{"formula": "La2WO6 (lanthanum tungsten oxide)", "sg": "P4_2/mnm, tetragonal", "xc": "ML-r²SCAN", "hole mass [m_e]": 2.7}